| crystal | space group | method | result |
|---|---|---|---|
| Mn₂IrBe | #129 | ML-r2SCAN, quasi-harmonic to first order | r²SCAN orientation-averaged coefficient of linear thermal expansion at room temperature 10.2 ppm/°C |
| Ga₂SiO₅ | #58 | ML-r2SCAN, quasi-harmonic to first order | r²SCAN orientation-averaged coefficient of linear thermal expansion at room temperature 6.8 ppm/°C |
| AgAlO2 | R-3m | ML-r2SCAN | orientation-averaged linear expansion coefficient α(300 K) 7.3 ppm/°C |
| U₅Mn₄Bi₆Se₈S₁₂ | #107 | ML-r2SCAN, quasi-harmonic to first order | r²SCAN orientation-averaged coefficient of linear thermal expansion at room temperature 12.1 ppm/°C |